Pb0.32Sn0.68Te (ML-estimated ion-clamped dielectric constant: 43)